ZnIn2Te2S2 in C2
functional: ML-r2SCAN+rVV10 and r2SCAN
highest polar longitudinal frequency: 325 cm-1

KMgTlF6 in Imma, no. 74
functional: ML-r2SCAN shifted to the HSE06 gap
refractive index at 589 nm: 1.46